Surrogate-model predictions for materials that may not exist (not simulated directly):

orthorhombic Ca2HfTiN4 in Pmn2_1, (010) surface
functional: ML-r2SCAN
IP: 3.00 eV